A fitted model's guesses for known or invented materials

A nitrogen interstitial (N_i) in PN2H (P2/c) (Δμ at the growth limit of lowest defect ΔH_f) was studied in ML-r2SCAN with HSE06 band edges (remark: further charges may be stable), where its E_f(q = +2, E_F = E_VBM) equals 2.40 eV.
The sulfur vacancy (V_S) in Cu2MnSiS4 (I-42m) (Δμ at the growth limit of lowest defect ΔH_f) was studied in ML-r2SCAN with HSE06 band edges (remark: further charges may be stable), where its E_f(q = +2, E_F = E_VBM) equals 1.20 eV.
Within ML-r2SCAN with HSE06 band edges, tin-site manganese (Mn_Sn) in orthorhombic CaSnO3 (Δμ at the growth limit of lowest defect ΔH_f) (remark: further charges may be stable) is found to have an E_f(q = +2, E_F = E_VBM) of -1.77 eV.
The barium vacancy (V_Ba) in SrBaSn (Pnma) (Δμ at the growth limit of lowest defect ΔH_f) was studied in ML-r2SCAN with HSE06 band edges (remark: further charges may be stable), where its E_f(q = +2, E_F = E_VBM) equals 2.26 eV.